compound & symmetry & theory & ε$_{∞}$ \\
\hline
Cd2In2S5 & Cm & ML-hybrid DFT (HSE06) & 5.54 \\